Surrogate-model predictions

ML-r²SCAN+rVV10 gives AgI (111)B (F-43m) with a LaNi2 (111) (Fd-3m) overlayer (remark: this method failed a lab check: work of separation) an interface separation energy of 1.6 J/m^2.
ML-r²SCAN+rVV10 predicts that BaMg2Sb2 (10-11) (P-3m1) with a Zr2InN (0001) (P63/mmc) overlayer (remark: this method failed a lab check: work of separation) has an interface separation energy of 1.53 J/m^2.
ML-r²SCAN+rVV10 gives R-3c InF3(01-12) on R-3m Sr3V2O8(0001) an interface separation energy of 0.74 J/m^2.
ML-r²SCAN+rVV10 gives La2O2Te (101) (I4/mmm) with a ScTe (10-10) (P63/mmc) overlayer (remark: this method failed a lab check: work of separation) an interface separation energy of 0.66 J/m^2.
ML-r²SCAN+rVV10 predicts that Sr4As2O (001) (I4/mmm) with a ZrTe (10-11) (P-6m2) overlayer (remark: this method failed a lab check: work of separation) has an interface separation energy of 1.3 J/m^2.
ML-r²SCAN+rVV10 gives CuBSe2 (101) (I-42d) with a Cu3Au (100) (Pm-3m) overlayer (remark: this method failed a lab check: work of separation) an interface separation energy of 2 J/m^2.
ML-r²SCAN+rVV10 predicts that HfSe3 (001) (P21/m) with a Cu3NbS4 (110) (P-43m) overlayer has an interface separation energy of 0.53 J/m^2.
ML-r²SCAN+rVV10 predicts that RbSmO2 (10-14) (R-3m) with a Gd3NbO7 (010) (Cmcm) overlayer has an interface separation energy of 1.1 J/m^2.
ML-r²SCAN+rVV10 predicts that MgRh2O4 (100) (Fd-3m) with a BaO2 (001) (I4/mmm) overlayer has an interface separation energy of 1.14 J/m^2.
ML-r²SCAN+rVV10 gives BaHI (001) (P4/nmm) with a Sn (100) (I41/amd) overlayer (remark: this method failed a lab check: work of separation) an interface separation energy of 0.25 J/m^2.
ML-r²SCAN+rVV10 predicts that BaPd (010) (Cmcm) with a NbP (101) (I41md) overlayer has an interface separation energy of 2 J/m^2.
ML-r²SCAN+rVV10 gives MoS2 (0001) (P63/mmc) with a PrCd (100) (Pm-3m) overlayer (remark: this method failed a lab check: work of separation) an interface separation energy of 1.53 J/m^2.